Estimated by a model fitted to DFT

Task: estimate the estimated HSE06 result for Nb on W's site next to Nb on W's site in 2H-WSe2 (P63/mmc).
Answer: binding energy of the complex (positive = bound) for Fermi energy at mid-gap -0.55 eV

Task: estimate the ML-estimated HSE06 result for Cu on Mo's site next to Nb on Mo's site in 2H-MoS2 (P63/mmc) (remark: shallow levels aren't counted).
Answer: (-/2-) charge transition level above the VBM 0.66 eV

Task: estimate the surrogate HSE06 result for Mn on Ge's site next to interstitial H in alpha-quartz GeO2 (P3121).
Answer: binding energy of the complex (positive = bound) for Mn_Ge (q = 0) + H_i (q = +1) ⇌ (Mn_Ge–H_i) (q = +1) 0.24 eV

Task: estimate the surrogate r2SCAN result for silicon diffusing interstitially in ZnO (zinc oxide) (charge state 0).
Answer: migration barrier 0.94 eV

Q: What does ML-estimated r2SCAN give for antimony diffusing interstitially in ZrSiO4 (zirconium silicate) (I41/amd) (zircon-type, charge state +5)?
A: The migration barrier is 2.01 eV.

Q: What does ML-predicted HSE06 give for the complex formed by iron at an interstitial site and a substitutional antimony atom in Ge (germanium)?
A: The binding energy of the complex (positive = bound) for Sb_Ge (q = +1) + Fe_i (q = 0) ⇌ (Sb_Ge–Fe_i) (q = +1) is 0.02 eV.

Q: What does ML-HSE06 give for the complex formed by magnesium replacing silicon and fluorine replacing nitrogen in sinoite (disilicon dinitride oxide) (remark: shallow levels aren't counted)?
A: The (2+/+) charge transition level below the CBM is 6.52 eV.

Task: estimate the surrogate HSE06 result for the complex formed by manganese at an interstitial site and chromium at an interstitial site in θ-aluminum oxide (C2/m).
Answer: binding energy of the complex (positive = bound) for Cr_i (q = +3) + Mn_i (q = +3) ⇌ (Cr_i–Mn_i) (q = +6) -2.77 eV

Task: estimate the ML-predicted HSE06 result for the complex formed by manganese at an interstitial site and calcium replacing lanthanum in rhombohedral perovskite LAO (remark: shallow levels aren't counted).
Answer: (0/-) charge transition level above the VBM 3.85 eV

Task: estimate the ML-estimated HSE06 result for the complex formed by fluorine at an interstitial site and sulfur replacing nitrogen in GaN (gallium nitride).
Answer: binding energy of the complex (positive = bound) for S_N (q = +1) + F_i (q = -1) ⇌ (S_N–F_i) (q = 0) 0.67 eV

Q: What does estimated HSE06 give for the complex formed by sodium at an interstitial site and copper at an interstitial site in Si (silicon) (remark: shallow levels aren't counted)?
A: The (+/0) charge transition level above the VBM is 0.95 eV.

Task: estimate the surrogate HSE06 result for As on Si's site next to Co on C's site in 4H-SiC (P63mc).
Answer: binding energy of the complex (positive = bound) for As_Si (q = +1) + Co_C (q = 0) ⇌ (As_Si–Co_C) (q = +1) 0.71 eV

Task: estimate the ML-predicted HSE06 result for the complex formed by manganese at an interstitial site and beryllium replacing silicon in β-silicon nitride (remark: shallow levels aren't counted).
Answer: (-/2-) charge transition level above the VBM 4.8 eV

Q: What does surrogate HSE06 give for the complex formed by silicon replacing oxygen and magnesium replacing zirconium in HfZrO4 (HZO) (Pc) (ordered alloy structure)?
A: The binding energy of the complex (positive = bound) for neutral pair from neutral constituents is 5.56 eV.

Q: What does estimated HSE06 give for the complex formed by carbon at an interstitial site and aluminum replacing gallium in beta-gallium(III) oxide (C2/m) (remark: shallow levels aren't counted)?
A: The (2+/+) charge transition level above the VBM is 2.39 eV.

Task: estimate the ML-estimated HSE06 result for Cd on B's site next to a vacancy of As in cubic BAs (F-43m).
Answer: binding energy of the complex (positive = bound) for Cd_B (q = -1) + V_As (q = -1) ⇌ (Cd_B–V_As) (q = -2) 1.86 eV

Q: What does ML-HSE06 give for the complex formed by tungsten replacing hafnium and oxygen on the hafnium site in monoclinic hafnia (P21/c) (remark: shallow levels aren't counted)?
A: The (2+/+) charge transition level above the VBM is 2.61 eV.

Q: What does ML-predicted HSE06 give for vanadium diffusing interstitially in InGaZnO4 (IGZO) (P2/m) (ordered crystalline, charge state +3)?
A: The migration barrier is 1.33 eV.

Task: estimate the estimated HSE06 result for the complex formed by nickel at an interstitial site and fluorine replacing oxygen in rutile titanium dioxide (remark: shallow levels aren't counted).
Answer: (2+/+) charge transition level above the VBM 2.68 eV

Task: estimate the ML-predicted HSE06 result for the complex formed by yttrium replacing magnesium and bromine replacing oxygen in MgO (magnesium oxide).
Answer: binding energy of the complex (positive = bound) for neutral pair from neutral constituents 1.1 eV

Q: What does surrogate HSE06 give for lanthanum diffusing interstitially in AlAs (aluminum arsenide) (charge state +3)?
A: The migration barrier is 1.54 eV.

Q: What does estimated HSE06 give for the complex formed by sodium at an interstitial site and phosphorus replacing cerium in ceria (cerium dioxide)?
A: The binding energy of the complex (positive = bound) for neutral pair from neutral constituents is 1.4 eV.

Q: What does ML-HSE06 give for Ti on Cd's site next to Zn on Cd's site in zinc-blende CdTe (F-43m) (remark: shallow levels aren't counted)?
A: The (+/0) charge transition level above the VBM is 0.87 eV.

Q: What does ML-predicted HSE06 give for the complex formed by lithium at an interstitial site and hafnium replacing aluminum in AlN (aluminum nitride)?
A: The binding energy of the complex (positive = bound) for Hf_Al (q = 0) + Li_i (q = -1) ⇌ (Hf_Al–Li_i) (q = -1) is 1.7 eV.

Q: What does ML-predicted HSE06 give for the complex formed by oxygen at an interstitial site and cadmium replacing germanium in zinc-blende SiGe (ordered alloy structure)?
A: The binding energy of the complex (positive = bound) for Cd_Ge (q = 0) + O_i (q = 0) ⇌ (Cd_Ge–O_i) (q = 0) is 0.54 eV.

Task: estimate the estimated HSE06 result for Cd on Be's site next to F on O's site in wurtzite BeO (P63mc).
Answer: binding energy of the complex (positive = bound) for Fermi energy at the valence band edge -0.45 eV

Q: What does ML-HSE06 give for the complex formed by nitrogen at an interstitial site and zirconium replacing silicon in quartz (silica) (P3221)?
A: The binding energy of the complex (positive = bound) for Zr_Si (q = 0) + N_i (q = 0) ⇌ (Zr_Si–N_i) (q = 0) is 0.42 eV.

Q: What does ML-estimated HSE06 give for the complex formed by vanadium at an interstitial site and a substitutional sulfur atom in C (carbon) (Fd-3m)?
A: The binding energy of the complex (positive = bound) for S_C (q = 0) + vanadium_i (q = -1) ⇌ (S_C–vanadium_i) (q = -1) is 3.48 eV.

Q: What does ML-estimated r2SCAN give for Hf migration by the interstitial mechanism in YF3 (Pnma) (orthorhombic, charge +4)?
A: The migration barrier is 2.28 eV.

Task: estimate the ML-estimated r2SCAN result for nitrogen-vacancy-assisted migration of nitrogen-site silicon in ZrN (zirconium nitride) (Fm-3m) (rock-salt).
Answer: migration barrier 4.47 eV

Q: What does estimated r2SCAN give for cobalt diffusing interstitially in CaF2 (calcium fluoride) (Fm-3m) (fluorite-type, charge state 0)?
A: The migration barrier is 0.97 eV.

Task: estimate the ML-HSE06 result for the complex formed by zinc replacing boron and carbon replacing nitrogen in hexagonal boron nitride.
Answer: binding energy of the complex (positive = bound) for neutral pair from neutral constituents 0.88 eV